Estimated by a model fitted to DFT

Formula & Functional & Remark & Interface separation energy [J/m2] \\
\hline
F$\bar{4}$3m YPtSb(110) on top of Pm$\bar{3}$m CsPbF$_{3}$(110) & ML-predicted r2SCAN+rVV10 & - & 1.17 \\
Fm$\bar{3}$m Cu(100) on top of C222$_{1}$ BaNb$_{2}$O$_{6}$(021) & ML-predicted r2SCAN+rVV10 & this method failed a lab check: work of separation & 0.69 \\
P-31m Ta2N(11-2-1) on P4/mbm Nb3B2(111) & ML-predicted r2SCAN+rVV10 & - & 5.07 \\
Fd$\bar{3}$m LaRu$_{2}$(111) on top of Pm$\bar{3}$m LaMg(100) & ML-predicted r2SCAN+rVV10 & - & 2.58 \\
I4/mmm WSi$_{2}$(001) on top of P6/mmm YCo$_{5}$(0001) & ML-predicted r2SCAN+rVV10 & - & 4.57 \\
Fm$\bar{3}$m TbTe(100) on top of I$\bar{4}$2d AgInSe$_{2}$(110) & ML-predicted r2SCAN+rVV10 & this method failed a lab check: work of separation & 0.8 \\
Cmcm ScGe(010) on top of Pna2$_{1}$ ZnCl$_{2}$(100) & ML-predicted r2SCAN+rVV10 & this method failed a lab check: work of separation & 1.14 \\
Pm-3m LaZn(100) on I4/m Hf5Te4(110) & ML-predicted r2SCAN+rVV10 & - & 1.46 \\